Neural-network predictions (not first-principles results).

Cu2SnPS4F (P2, No. 3) by ML-HSE06 hybrid DFT => estimated least direct gap 2.18 eV
Ba2GaSiSe4 (P-3m1, No. 164) by ML-HSE06 hybrid DFT => estimated least direct gap 1.58 eV
PbPa2MoO8 (Pnn2) by ML-r2SCAN meta-GGA => estimated least direct gap 0.67 eV
Rb4Sr3F10 (I4/mmm, No. 139) by ML-HSE06 hybrid DFT => estimated least direct gap 7.82 eV
Sr3SbN (Pm-3m, No. 221) by ML-HSE06 hybrid DFT => estimated least direct gap 1.03 eV
LaGa2AlS6 (C2/c, No. 15) by ML-HSE06 hybrid DFT => estimated least direct gap 3.03 eV
CsRb2TlZr4Te8Se2 (R3, No. 146) by ML-r²SCAN+rVV10 => estimated least direct gap 0.77 eV
CsTa(PO4)2 (C2/m) by ML-r2SCAN meta-GGA => estimated least direct gap 3.97 eV
BaCuBiS3 (P-3, No. 147) by ML-HSE06 hybrid DFT => estimated least direct gap 1.86 eV
NbFe3(HSeO3)6(SeO3)2 (R-3, No. 148) by ML-HSE06 hybrid DFT => estimated least direct gap 3.20 eV
Na2CaIrF8 (Pmmm, No. 47) by ML-HSE06 hybrid DFT => estimated least direct gap 2.17 eV
Li2CrNb(P2O7)2 (P1, No. 1) by ML-HSE06 hybrid DFT => estimated least direct gap 2.30 eV
LiCuF3 (P6_3/mmc, No. 194) by ML-HSE06 hybrid DFT => estimated least direct gap 3.95 eV
RaTcH9 (P6_3/mmc, No. 194) by ML-HSE06 hybrid DFT => estimated least direct gap 4.99 eV
BaSc2Si2O7F2 (P-1) by ML-r2SCAN meta-GGA => estimated least direct gap 5.22 eV
Rb2Cr2ZrSe6 (C2/m, No. 12) by ML-r²SCAN+rVV10 => estimated least direct gap 1.33 eV
BaSr3Ho4Ta8O20 (P2_1/c, No. 14) by ML-r²SCAN+U (remark: 4f levels left out) => estimated least direct gap 1.36 eV
SrRa(SO4)2 (P-1, No. 2) by ML-r2SCAN meta-GGA => estimated least direct gap 6.54 eV
Cs2WIBr5 (P-1) by ML-r²SCAN+rVV10 => estimated least direct gap 0.70 eV
CuAuGa2O4 (P-3m1) by ML-r2SCAN meta-GGA => estimated least direct gap 2.23 eV
AlGeSiSe (P-3m1) by ML-r²SCAN+rVV10 => estimated least direct gap 1.24 eV
Fe8SbAs7O32 (P-42_1m, No. 113) by ML-HSE06 hybrid DFT => estimated least direct gap 3.43 eV
MnCdGe4Te6 (Immm, No. 71) by ML-r²SCAN+rVV10 => estimated least direct gap 0.48 eV
Ra2MnGe2O7 (P-421m) by ML-r²SCAN+U => estimated least direct gap 2.57 eV